Surrogate-model predictions

Crystal & Symmetry & Case & Theory & Remark & Result \\
\hline
sapphire (Al$_{2}$O$_{3}$) & - & boron–sodium complex (B$_{\mathrm{Al}}$–Na$_{\mathrm{i}}$) & ML-HSE & shallow levels aren't counted & (+1/+2) CTL above the VBM 0.53 eV \\
monoclinic ZrO2 & P21/c & B on Zr's site next to interstitial Ni & surrogate HSE & shallow levels aren't counted & (+1/+2) CTL above the VBM 1.18 eV \\
monoclinic HfO$_{2}$ & P2$_{1}$/c & indium–nitrogen complex (In$_{\mathrm{Hf}}$–N$_{\mathrm{i}}$) & ML-HSE & shallow levels aren't counted & (-4/-2) CTL above the VBM 3.92 eV \\
wurtzite GaN & P63mc & B on Ga's site next to Na on Ga's site & estimated HSE & shallow levels aren't counted & (-2/-1) CTL above the VBM 1.45 eV \\
β-Ga$_{2}$O$_{3}$ & - & carbon–hydrogen complex (C$_{\mathrm{Ga}}$–H$_{\mathrm{i}}$) & estimated HSE & shallow levels aren't counted & (0/+2) CTL above the VBM 3.67 eV \\
h-BN & P63/mmc & Al on B's site next to Se on N's site & estimated HSE & shallow levels aren't counted & acceptor ionization energy (-1/0) 3.7 eV \\
AlN & - & carbon–nitrogen complex (C$_{\mathrm{i}}$–N$_{\mathrm{i}}$) & estimated HSE & shallow levels aren't counted & acceptor ionization energy (-1/0) 3.26 eV \\
zinc-blende SiGe & F-43m & Pd on Si's site next to interstitial O, an ordered alloy & ML-predicted HSE & shallow levels aren't counted & acceptor ionization energy (-1/0) 0.52 eV \\
4H-SiC & - & chromium–gallium complex (Cr$_{\mathrm{C}}$–Ga$_{\mathrm{Si}}$) & ML-HSE & shallow levels aren't counted & acceptor ionization energy (-1/0) 2.29 eV \\
2H-MoS$_{2}$ & - & zirconium–sulfur complex (Zr$_{\mathrm{Mo}}$–S$_{\mathrm{i}}$) & ML-HSE & shallow levels aren't counted & (0/+1) CTL above the VBM 0.03 eV \\
ZnO & - & arsenic–magnesium complex (As$_{\mathrm{Zn}}$–Mg$_{\mathrm{Zn}}$) & ML-predicted HSE & shallow levels aren't counted & (+1/+2) CTL above the VBM 1.41 eV \\
Si & - & manganese–vacancy complex (Mn$_{\mathrm{Si}}$–V$_{\mathrm{Si}}$) & ML-HSE & shallow levels aren't counted & (0/+1) CTL above the VBM 0.03 eV \\
cubic Y$_{2}$O$_{3}$ & - & calcium–sulfur complex (Ca$_{\mathrm{Y}}$–S$_{\mathrm{O}}$) & estimated HSE & shallow levels aren't counted & (-1/+1) CTL above the VBM 2.12 eV \\
cubic diamond (C) & - & calcium–silicon complex (Ca$_{\mathrm{C}}$–Si$_{\mathrm{C}}$) & estimated HSE & shallow levels aren't counted & (+1/+2) CTL above the VBM 0.49 eV \\
HfZrO4 & Pc & vacancy of Hf next to a vacancy of Hf, an ordered alloy & surrogate HSE & shallow levels aren't counted & (-6/-4) CTL above the VBM 2.48 eV \\
MgO & - & gallium–lithium complex (Ga$_{\mathrm{O}}$–Li$_{\mathrm{i}}$) & estimated HSE & shallow levels aren't counted & (+4/+6) CTL above the VBM 1.01 eV \\